Surrogate-model predictions

Q: What does ML-estimated r²SCAN+rVV10 give for cubic LaPd3(100)/hexagonal NdGa2(10-12)?
A: The work of separation is 3.5 J/m².

Task: estimate the ML-estimated r²SCAN+rVV10 result for hexagonal Zr5Al3C(10-11)/hexagonal Be(0001).
Answer: work of separation 3.1 J/m²

Task: estimate the ML-estimated r²SCAN+rVV10 result for P213 CoSi(111) on P-3m1 Ta2C(01-11).
Answer: work of separation 4.3 J/m²

Q: What does ML-estimated r²SCAN+rVV10 give for Pm-3m Ti3InN(110) on Fm-3m Ir(110)?
A: The work of separation is 6.1 J/m².